Neural-network predictions for possibly hypothetical materials (not first-principles results)

When GaVO4 (Pnc2, orthorhombic) (at 300 kelvin) is calculated with ML-r²SCAN, the percentage contribution of tunneling to thermal conductivity is 12.2.